Cs2CdB9Se9 in P-1 was studied in ML-r2SCAN, where its ΔE(VB1–VB2) equals 0.035 eV.
Within ML-r2SCAN, orthorhombic LuNiW₂O₈ in No. 19 is found to have a ΔE(VB1–VB2) of 0.002 eV.
NaCa2CdBr7 in C2/m was studied in ML-r2SCAN+rVV10, where its ΔE(VB1–VB2) equals 0.008 eV.
Within ML-r2SCAN+rVV10, orthorhombic HgZnAsI in No. 33 is found to have a ΔE(VB1–VB2) of 0.004 eV.
Within ML-r2SCAN, Li2Be2Hf3O9 in Pnma is found to have a ΔE(VB1–VB2) of 0.000 eV.
C14H17IO3S in P21 was studied in ML-r2SCAN+rVV10, where its ΔE(VB1–VB2) equals 0.002 eV.
Within ML-r2SCAN+rVV10, triclinic C₁₂H₅F₅ in No. 2 is found to have a ΔE(VB1–VB2) of 0.240 eV.
monoclinic InAsS₃ in No. 12 was studied in ML-r2SCAN+rVV10, where its ΔE(VB1–VB2) equals 0.256 eV.
tetragonal Li₂MgZrF₈ in No. 82 was studied in ML-r2SCAN, where its ΔE(VB1–VB2) equals 0.004 eV.
Within ML-r2SCAN, orthorhombic SrY₂O₄ in No. 63 is found to have a ΔE(VB1–VB2) of 0.003 eV.
triclinic C₁₀H₈F₃NS in No. 2 was studied in ML-r2SCAN+rVV10, where its ΔE(VB1–VB2) equals 0.048 eV.
Within ML-r2SCAN+rVV10, orthorhombic C₄H₁₁NO₄ in No. 29 is found to have a ΔE(VB1–VB2) of 0.000 eV.
cubic Sr₃Y₂Mo₃O₆N₆ in No. 206 was studied in ML-r2SCAN, where its ΔE(VB1–VB2) equals 0.000 eV.
Within ML-r2SCAN, triclinic BaAlSi₅N₉O₅ in No. 1 is found to have a ΔE(VB1–VB2) of 0.371 eV.
tetragonal Cs₂KCa₂Cl₇ in No. 139 was studied in ML-r2SCAN+rVV10, where its ΔE(VB1–VB2) equals 0.000 eV.
orthorhombic Gd₃ScO₆ in No. 36 was studied in ML-r2SCAN, where its ΔE(VB1–VB2) equals 0.077 eV.
monoclinic Cs₂H₂Se in No. 15 was studied in ML-r2SCAN+rVV10, where its ΔE(VB1–VB2) equals 0.001 eV.
Within ML-r2SCAN+rVV10, monoclinic Ba₄GeBr₄ in No. 12 is found to have a ΔE(VB1–VB2) of 0.423 eV.
Within ML-r2SCAN, monoclinic Sr₂Hf₃O₈ in No. 12 is found to have a ΔE(VB1–VB2) of 0.042 eV.
Within ML-r2SCAN+rVV10, triclinic LiSeS₅ in No. 2 is found to have a ΔE(VB1–VB2) of 0.233 eV.
tetragonal CaAu₂F₈ in No. 124 was studied in ML-r2SCAN, where its ΔE(VB1–VB2) equals 0.002 eV.
Within ML-r2SCAN+rVV10, monoclinic Ba₁₄H₁₂CdN₆O₂Po₂ in No. 14 is found to have a ΔE(VB1–VB2) of 0.000 eV.
Within ML-r2SCAN, tetragonal Ba₂CaSi₂O₅Br₄ in No. 90 is found to have a ΔE(VB1–VB2) of 0.001 eV.
Within ML-r2SCAN, rhombohedral Rb₂Hf₃OBr₁₂ in No. 166 is found to have a ΔE(VB1–VB2) of 0.001 eV.